Output of a DFT surrogate (not calculations).

Q: What does ML-r2SCAN+rVV10 give for Ca₅SnS₆ in C2/m, #12?
A: The constant-volume specific heat capacity at 298 K is 0.540 kJ/(kg K).

Task: estimate the ML-r2SCAN result for Sr₂AlRhO₆ in P6₃mc, #186.
Answer: constant-volume specific heat capacity at 298 K 0.490 kJ/(kg K)

Q: What does ML-r2SCAN give for InLa₂CrS₆ in C2/c, #15?
A: The constant-volume specific heat capacity at 298 K is 0.361 kJ/(kg K).

Task: estimate the ML-r2SCAN result for CaRuGe in P4/nmm, #129.
Answer: constant-volume specific heat capacity at 298 K 0.329 kJ/(kg K)

Q: What does ML-r2SCAN give for K₂BaCr₂O₈ in R-3m, #166?
A: The constant-volume specific heat capacity at 298 K is 0.558 kJ/(kg K).

Task: estimate the ML-r2SCAN+rVV10 result for ReCl3 in C2/m.
Answer: constant-volume specific heat capacity at 298 K 0.309 kJ/(kg K)

Q: What does ML-r2SCAN+U give for Mn₁₅O₂₀I₆ in Fm-3m, #225?
A: The constant-volume specific heat capacity at 298 K is 0.432 kJ/(kg K).

Q: What does ML-r2SCAN give for Mg2Si3As2O11 in R-3?
A: The constant-volume specific heat capacity at 298 K is 0.651 kJ/(kg K).

Task: estimate the ML-r2SCAN result for NaLi(PO4)Cl in P21/c.
Answer: constant-volume specific heat capacity at 298 K 0.896 kJ/(kg K)

Q: What does ML-r2SCAN give for LaZnSi₂ in Cmcm, #63?
A: The constant-volume specific heat capacity at 298 K is 0.352 kJ/(kg K).

Task: estimate the ML-r2SCAN result for LaCe₃Te₁₆Pd₁₂ in Pmm2, #25.
Answer: constant-volume specific heat capacity at 298 K 0.202 kJ/(kg K)

Task: estimate the ML-r2SCAN+U result for NiAsF₅ in C2/c, #15.
Answer: constant-volume specific heat capacity at 298 K 0.643 kJ/(kg K)

Q: What does ML-r2SCAN give for MnFeMo₃Se₇ in C2/m, #12?
A: The constant-volume specific heat capacity at 298 K is 0.293 kJ/(kg K).

Q: What does ML-r2SCAN give for Lu₂Te₄O₁₁ in C2/c, #15?
A: The constant-volume specific heat capacity at 298 K is 0.322 kJ/(kg K).

Q: What does ML-r2SCAN give for NaSr2IrO6 in P21/c?
A: The constant-volume specific heat capacity at 298 K is 0.418 kJ/(kg K).

Task: estimate the ML-r2SCAN+rVV10 result for Cs₃Sr₂YSe₆ in C2/m, #12.
Answer: constant-volume specific heat capacity at 298 K 0.257 kJ/(kg K)